Estimates for ideal, clean interfaces

According to surrogate r2SCAN+rVV10, orthorhombic Nb₂B₃(010) on tetragonal MoO₂(100) has a work of separation per unit area of 3.07 J m-2.

At the surrogate r2SCAN+rVV10 level, TaN(112̄0) [P6̄m2] on hexagonal YCu₅(0001) shows a work of separation per unit area of 3.4 J m-2.

At the surrogate r2SCAN+rVV10 level, Cmcm ScSi(001) on F-43m AlSb(110) (remark: this method failed a lab check: work of separation) shows a work of separation per unit area of 1.23 J m-2.

At the surrogate r2SCAN+rVV10 level, hexagonal Cr₂AlC(0001) on M-LiTa₃O₈(110) (remark: this method failed a lab check: work of separation) shows a work of separation per unit area of 1.86 J m-2.

According to surrogate r2SCAN+rVV10, Pm-3m NbO(110) on P42/mnm TaO2(100) has a work of separation per unit area of 1.4 J m-2.

At the surrogate r2SCAN+rVV10 level, B2 HoRh(100) on rhombohedral Al₂O₃(0001) (remark: this method failed a lab check: work of separation) shows a work of separation per unit area of 2.35 J m-2.

According to surrogate r2SCAN+rVV10, fcc Th(100) on tetragonal Ta₄N₅(100) has a work of separation per unit area of 3.29 J m-2.

According to surrogate r2SCAN+rVV10, orthorhombic IrGe(001) on tetragonal Pd₄Se(100) has a work of separation per unit area of 3.43 J m-2.

According to surrogate r2SCAN+rVV10, MgB-terminated MgB₂(101̄4) (aluminium diboride type) covered by Cu(111) (remark: this method has passed no lab check, and failed one on pairs that react) has an interface separation energy of 2.58 J m-2.

According to surrogate r2SCAN+rVV10, cubic BaSnO₃(100) on orthorhombic BaZnOS(010) has a work of separation per unit area of 0.8 J m-2.

According to surrogate r2SCAN+rVV10, cubic Mg₃NF₃(100) on tetragonal Cu₂CdSiTe₄(001) has a work of separation per unit area of 0.79 J m-2.

According to surrogate r2SCAN+rVV10, cubic RuAl(110) on wolframite InNbO₄(110) (remark: this method failed a lab check: work of separation) has a work of separation per unit area of 1.9 J m-2.

At the surrogate r2SCAN+rVV10 level, β′-NbRu(101) on hexagonal TiB₂(0001) shows a work of separation per unit area of 5.85 J m-2.

According to surrogate r2SCAN+rVV10, P6422 TaSi2(0001) on Pnma Pd3B(010) has a work of separation per unit area of 3.74 J m-2.

At the surrogate r2SCAN+rVV10 level, Y₂Si₂O₇(111) (thortveitite type) covered by Na(110) (remark: this method failed a lab check: a work of adhesion's change between two substrates) shows an interface separation energy of 0.68 J m-2.

At the surrogate r2SCAN+rVV10 level, W₂C(101) (ζ-Fe2N type) covered by Pd(111) (remark: this method has passed no lab check, and failed one on pairs that react) shows an interface separation energy of 4.27 J m-2.